Surrogate-model predictions for known or invented materials

| Formula | Symmetry | System | Method | Remark | Result |
|---|---|---|---|---|---|
| amorphous Sb45Ge8Se47 | - | - | ML-r²SCAN+rVV10 | a learned potential made the glass | formation energy per atom -0.10 eV per atom |
| In0.25Ga0.75As/Al0.6875Ga0.3125Sb, (001) orientation, at the in-plane lattice constant of AlAs0.6875Sb0.3125 | - | - | ML-HSE06 with spin–orbit coupling | this method failed a lab check | VBO (In0.25Ga0.75As − Al0.6875Ga0.3125Sb) -0.59 eV |
| Ni4Zn3Au | #229 | (310) surface plane | an ML model of the study of adsorption in HSE06 (starting from r²SCAN's structures) | - | HSE06 ΔE_ads(H) -0.74 eV |
| Sr3As2 | Cmcm | As on Sr's site, in the growth that favours it most | ML-r²SCAN with HSE06 band edges | further charges may be stable | energy of defect formation with the Fermi level at the gap centre 1.98 eV |